README: all listed values are machine-learned estimates of what the stated method would give and should not be cited as calculations or measurements. Some random noise has been added.

Note that the ML-predicted hybrid DFT (HSE06) pair binding energy (neutral pair from neutral constituents, energy cost of separating the pair) for a complex of interstitial B and a N vacancy in c-BN is 6.24 eV.
Modelling Cl in an interstitial position next to Ti in an interstitial position (Cl_i–Ti_i) in rhombohedral LaAlO3 (No. 167) with ML-predicted hybrid DFT (HSE06), one finds that the complex binding energy (neutral pair from neutral constituents, > 0 is attractive) is 4.2 eV.
Based on ML-predicted hybrid DFT (HSE06), the binding energy (positive if they attract) (between neutral defects) for H on Te's site next to interstitial Fe in zinc-blende CdTe (F-43m) is estimated at 1.5 eV.
For the pair binding energy for neutral pair from neutral constituents (positive if bound) for an interstitial gold atom paired with an interstitial gold atom in alpha-gallium nitride, the ML-predicted hybrid DFT (HSE06) value is 0.86 eV.
For a system consisting of Ir(111) bonded to Al₂O₃(011̄2) (corundum structure) with 6.2e14 Mg atoms per square centimetre in between (remark: this method failed a lab check: a work of adhesion's change between two substrates), the ML-predicted r2SCAN+rVV10 interfacial work of separation (both surfaces relaxed, impurity retained by the one that binds it more strongly) is 2.0 J m⁻².
The ML-predicted hybrid DFT (HSE06) result for the binding energy Eb for neutral defects (positive = bound) of a pair made of As at the S position and Ca at the Zn position in zincblende zinc sulfide is about 0.0 eV.
Within the ML-predicted hybrid DFT (HSE06) approximation, the binding energy (positive if they attract) (between neutral defects) for interstitial Pt next to interstitial W in zinc-blende SiGe (F-43m, an ordered alloy) takes the value 0.76 eV.
Here the binding energy of the complex (neutral defects, positive if bound) for a carbon–tungsten defect pair (C_N–W_i) in wurtzite gallium nitride is given by ML-predicted hybrid DFT (HSE06) as about 4.2 eV.
Result for the defect in diamond cubic Si (Fd-3m) made by adding the Co_i defect to a cluster of two P substituted next to a vacancy (remark: all defects neutral), ML-predicted hybrid DFT (HSE06) level, incremental interstitial binding energy: about 3.6 eV.
